Estimated by a model fitted to DFT

Formula & Space group & Case & Functional & Remark & Result \\
\hline
InGaZnO4 (IGZO) & P2/m, monoclinic & Be–In complex (Be_In–In_O), ordered alloy structure & ML-HSE06 & shallow levels aren't counted & transition level below conduction band (+2/0) 0.63 eV \\
diamond cubic silicon & - & Co–Na complex (Co_i–Na_i) & surrogate HSE06 & shallow levels aren't counted & transition level below conduction band (+1/0) 0.12 eV \\
sinoite (disilicon dinitride oxide) & - & Ga–vacancy complex (Ga_N–V_N) & ML-predicted HSE06 & shallow levels aren't counted & transition level below conduction band (0/-1) 3.26 eV \\
cubic yttria & - & complex of the vanadium interstitial and the vanadium interstitial & ML-predicted HSE06 & shallow levels aren't counted & transition level below conduction band (0/-1) 0.44 eV \\
w-aluminum nitride & - & Sn–Zr complex (Sn_Al–Zr_Al) & surrogate HSE06 & shallow levels aren't counted & transition level below conduction band (+2/0) 1.95 eV \\
4H-silicon carbide & P6_3mc, hexagonal & F–S complex (F_C–S_C) & surrogate HSE06 & shallow levels aren't counted & transition level below conduction band (+1/0) 0.38 eV \\
α-aluminum oxide & - & vacancy–Mn complex (V_Al–Mn_i) & ML-predicted HSE06 & shallow levels aren't counted & transition level below conduction band (-1/-2) 3.21 eV \\
zinc-blende InP & F-43m & Ba on In's site next to interstitial Cu & estimated HSE06 & shallow levels aren't counted & transition level below conduction band (+1/0) 1.27 eV \\
c-boron nitride & - & Hf–Li complex (Hf_B–Li_B) & ML-estimated HSE06 & shallow levels aren't counted & transition level below conduction band (+1/0) 4.95 eV \\
HfO2 & Pca21 & Si on Hf's site next to interstitial K & ML-estimated HSE06 & shallow levels aren't counted & transition level below conduction band (+1/-1) 1.2 eV \\
hexagonal gallium(III) nitride & - & Be–Fe complex (Be_Ga–Fe_i) & ML-predicted HSE06 & shallow levels aren't counted & transition level below conduction band (+2/+1) 2.83 eV \\
MgO (magnesia) & Fm-3m, cubic & Nb–Mg complex (Nb_Mg–Mg_i) & ML-HSE06 & shallow levels aren't counted & transition level below conduction band (+3/+2) 2.4 eV \\
bixbyite indium(III) oxide & Ia-3, cubic & B–Ga complex (B_In–Ga_In) & ML-HSE06 & shallow levels aren't counted & transition level below conduction band (+1/0) 1.77 eV \\
monoclinic ZrO2 & P21/c & Ga on Zr's site next to a vacancy of Zr & ML-HSE06 & shallow levels aren't counted & transition level below conduction band (-3/-5) 2.87 eV \\
cubic diamond (carbon) & - & Nb–Be complex (Nb_C–Be_i) & surrogate HSE06 & shallow levels aren't counted & transition level below conduction band (+1/0) 1.97 eV \\
β-silicon nitride & P6_3/m, hexagonal & Mn–O complex (Mn_i–O_i) & estimated HSE06 & shallow levels aren't counted & transition level below conduction band (+2/+1) 4.98 eV \\